These calculated values have been blurred a little, so none is exact.

Applied to the P-on-Ge defect in atomic layer 2 (site 1, next to 4 Ge atoms) of the Ge/amorphous Ti0.50Ge0.50 junction, sample 2, approximate r2SCAN (VASP, relaxed) gives the segregation energy relative to the bulk as about -0.7 eV.
If you need the migration barrier for 3D diffusion for diffusion of interstitial silicon in bixbyite O3Y2 (Ia-3, neutral), approximate DFT-HSE06 gives 1.54 eV.
Evaluating the highest transition-state energy among solute hops for vacancy-assisted diffusion of substitutional chromium on ruthenium sites in hcp Ru (P63/mmc) with approximate DFT-r2SCAN gives about 1.88 eV.
If you need the association energy (neutral pair from neutral constituents, energy released on pairing) for Al on Hf's site next to Y on Hf's site in monoclinic HfO2 (P21/c) (remark: the host may rearrange around Al_Hf–Y_Hf(0)), approximate DFT-HSE06 gives 1.58 eV.
Method: approximate DFT-HSE06; property: (+5/+3) thermodynamic transition level above the valence band edge; structure: the carbon-gallium pair (C_O–Ga_Zr) in m-O2Zr (remark: the host may rearrange around C_O–Ga_Zr(+5); C_O–Ga_Zr(+5) may not be converged); value: 2.23 eV.
For the activation barrier for 3D migration (upper bound) of diffusion of interstitial chromium in wurtzite GaN (P63mc, +3 charge state, unpaired electrons: 3), approximate DFT-r2SCAN yields 2.58 eV.
In the approximate r2SCAN+rVV10 with HSE06 band edges description of Cmme Pb2OClF(010) on Pnma Sb2S3(100), the valence band offset Ev(Pb2OClF) − Ev(Sb2S3) is about -1.1 eV.
For a Σ7(123) grain boundary in Mo with its tight atom taken out, in a 2-fold cell, the segregation energy per defect expected from approximate r2SCAN (Ansatz, on a learned potential's structure, grain ang: 14, mesh ang: 32, relaxed ang: 10) is -1.9 eV.
Using approximate DFT-r2SCAN, we find that the unrelaxed W_sep for largely disordered IrSr on amorphous Al2O3 with 4.5 O/nm² between them (remark: a learned potential made the glass) is 2.68 J/m^2.
Checked the approximate DFT-HSE06 metastable (-2/-3) thermodynamic transition level below the conduction band edge for Ge on Al's site next to a vacancy of Al in α-Al2O3 (R-3c) (remark: Ge_Al–v_Al can rearrange into a lower defect) and got about 1.00 eV.
Here the migration barrier height along [0 0 1] for diffusion of interstitial calcium in rutile GeO2 (P42/mnm, +2 charge state) is given by approximate DFT-r2SCAN as 0.22 eV.
